Surrogate-model predictions

Task: estimate the estimated r2SCAN+rVV10 result for the Hf3Al3C5 (0001)/RuAl (110) interface.
Answer: work of separation W_sep 3.62 J/m2

Q: What does estimated r2SCAN+rVV10 give for the NiB (010)/ThGe (100) interface?
A: The work of separation W_sep is 2.83 J/m2.